Rough figures, taken from calculations and perturbed at random

We ran approximate HSE06 on Ca on Al's site next to interstitial Cu in α-Al2O3 (space group R-3c) (remark: Ca_Al–Cu_i(+3) may not be converged) and found that its E(+3/+2) - E_VBM is 0.19 eV.
We ran approximate HSE06 on a pair made of F at an interstitial site and a Zn substitutional in Si-I and found that its pair binding energy (positive if bound) for Fermi energy at mid-gap is 1.35 eV.
We ran approximate HSE06 on a pair made of N replacing O and Al replacing Sc in cubic Sc2O3 and found that its E_CBM - E(0/-1) is 3.92 eV.
When Zr_i diffusion in polar orthorhombic HfO2 (space group Pca21) (charge state +2, unpaired electrons: 2) is calculated with approximate r2SCAN (remark: The search reached its limit of time before it had tried every likely hop, so a lower path is likelier than usual; r2SCAN's barrier changed by +0.51 eV from the smaller supercell to the larger, so it may not be converged in the cell's size; If the spin changes on the way, to 0 unpaired electrons, the barrier in r2SCAN could be as low as 2.00 eV; If the spin changes on the way, to 0 unpaired electrons, the barrier in HSE06 could be as low as 2.05 eV), the migration barrier within the (0 1 0) plane is 2.57 eV.